{"compound": "amorphous In₂O₃-Ga₂O₃-SnO₂ (molar ratio 63.3:20.2:16.5)", "method": "ML-r2SCAN", "remark": "a learned potential made the glass", "static dielectric constant": 15.2}
{"compound": "LiCrN₂", "space_group": "R3m", "method": "ML-r2SCAN", "plasma energy in r2SCAN [eV]": 2.85}
{"compound": "Y(0001) on TiSi2(111) (C49 structure)", "method": "ML-r2SCAN+rVV10", "remark": "this method failed a lab check", "work of separation [J/m²]": 3.06}
{"compound": "ZnPtS₂", "space_group": "Pnnm", "system": "N on the S site (N_{S})", "method": "ML-r2SCAN with HSE06 band edges", "remark": "further charges may be stable", "transition level above valence band (0/-1) [eV]": 0.36}
{"compound": "TiV2Mo6", "space_group": "I-42m", "method": "ML-r2SCAN", "phonon-limited resistivity at 300 K [μΩ cm]": 11.0}
{"compound": "K₂NaAlGeS₅", "space_group": "P1", "method": "ML-DD-r2SCANH with spin-orbit coupling", "estimated band gap [eV]": 5.02}
{"compound": "scandium diboride in contact with InGaP₂(001)", "method": "ML-r2SCAN", "interface energy [J/m²]": 0.53}
{"compound": "SrCa(CO₃)₂", "space_group": "Pmc2₁", "system": "Li on the Sr site (Li_{Sr}), defect formation energy minimized over growth conditions", "method": "ML-r2SCAN with HSE06 band edges", "remark": "further charges may be stable", "formation energy with Fermi level in mid gap [eV]": -0.15}